Output of a DFT surrogate for known or invented materials (not simulated directly).

ML-r2SCAN gives a dilute Pd solute in Ti in Im-3m a heat of solution ΔH_sol from the pure element of -1.2 eV.
ML-r²SCAN+rVV10 with HSE06 band edges gives the 1L-α-In2Se3 (tetrahedral In down)/Cd(10-10) interface (remark: this method failed a lab check) an n-type Schottky barrier of 0.2 eV.
ML-HSE06 gives RaSrPb2F12 in R3 an estimated electronic band gap of 4.9 eV.
ML-r2SCAN predicts that arsenic in tantalum at 700 K has a free energy of solute segregation to grain boundaries of -1.4 eV.